{"compound": "AuInSe2", "space_group": "P42/m", "method": "ML-DFT (r2SCAN)", "electronic permittivity": 5.22}
{"compound": "ZrB12 on CdS(000-1)", "method": "ML-DFT (r2SCAN)", "interface energy [J/m²]": 0.95}
{"compound": "ZnZrSe2S", "space_group": "P-3m1", "method": "ML-DFT (r2SCAN)", "shear modulus [GPa]": 16.2}
{"compound": "a-In0.47Zn0.23Sn0.18Mg0.12O1.415", "method": "ML-r²SCAN+rVV10", "remark": "a learned potential made the glass", "density [g/cm³]": 6.28}
{"compound": "glassy (ZnO)0.506(SnO2)0.345(In2O3)0.109(Ga2O3)0.04", "method": "ML-r²SCAN+rVV10", "remark": "a learned potential made the glass", "density [g/cm³]": 6.26}
{"compound": "Fm-3m KF(100) on F-43m ScNiBi(110)", "method": "ML-r²SCAN+rVV10 with HSE06 band edges", "valence offset (film less substrate) [eV]": -6.93}
{"compound": "NiSi2(110)–1L-PtSe2 interface", "method": "ML-r²SCAN+rVV10 with HSE06 band edges", "remark": "this method failed a lab check", "electron barrier [eV]": 0.82}
{"compound": "Cd3Cr9S16", "space_group": "P-1", "system": "(011)-oriented surface, from the bulk band edges", "method": "ML-hybrid DFT (HSE06)", "ionization potential [eV]": 5.88}
{"compound": "In0.8125Ga0.1875As0.3125P0.6875/AlAs0.125Sb0.875 heterostructure on InP(001)", "method": "ML-HSE06 + spin-orbit coupling", "remark": "this method failed a lab check", "electron barrier from the first layer into the second [eV]": 0.69}
{"compound": "ScSe/InAlP2(001)", "method": "ML-DFT (r2SCAN)", "interface energy [J/m²]": -0.14}
{"compound": "In0.625Ga0.375As/ZnS0.625Te0.375 on GaAs(001)", "method": "ML-HSE06 + spin-orbit coupling", "remark": "this method failed a lab check", "electron barrier from the first layer into the second [eV]": 0.82}
{"compound": "Ba4Zn3Ga", "space_group": "Pmm2", "method": "ML-DFT (r2SCAN)", "shear modulus [GPa]": 8.0}
{"compound": "a-AlSiOxNy (Al:Si = 75:25, O:N = 95:5)", "method": "an ML model of a learned potential", "density [g/cm³]": 2.78}
{"compound": "Y2V2In4AgIr8", "space_group": "P-3m1", "method": "ML-DFT (r2SCAN)", "predicted band gap [eV]": 0.00}
{"compound": "AgCd3Te4", "space_group": "I-42m", "system": "(001)-oriented surface", "method": "ML-r²SCAN+rVV10", "work function [eV]": 5.57}
{"compound": "amorphous Ga60Pd36Ti4 oxide", "method": "ML-r²SCAN with HSE06's shift", "remark": "a learned potential made the glass; this method failed a lab check", "predicted Tauc gap [eV]": 3.44}
{"compound": "K2YF5", "space_group": "Pnma", "system": "at 300 K", "method": "ML-DFT (r2SCAN)", "isotopically pure lattice thermal conductivity [W/(m K)]": 1.50}
{"compound": "Ti2Ni3", "space_group": "Cmcm", "method": "ML-DFT (r2SCAN)", "predicted band gap [eV]": 0.00}
{"compound": "La", "space_group": "P63/mmc", "system": "single zinc impurity atom", "method": "ML-DFT (r2SCAN)", "heat of solution from its element [eV]": -0.20}
{"compound": "CuAlO2", "space_group": "P63/mmc", "method": "ML-DFT (r2SCAN)", "mean linear thermal expansion at 300 K [ppm/K]": 6.1}
{"compound": "CdPt2S3", "space_group": "P-3m1", "system": "neutral Pt vacancy, Pt-rich", "method": "ML-DFT (r2SCAN)", "formation energy [eV]": 1.49}
{"compound": "Ni3HfGa", "space_group": "C2/m", "method": "ML-DFT (r2SCAN)", "plasma frequency [eV]": 3.38}
{"compound": "SrZnTi2N4", "space_group": "P213", "method": "ML-r²SCAN+rVV10", "predicted band gap [eV]": 2.50}
{"compound": "Fr2RbRuF6", "space_group": "Fm-3m", "method": "ML-DFT (r2SCAN)", "predicted band gap [eV]": 0.80}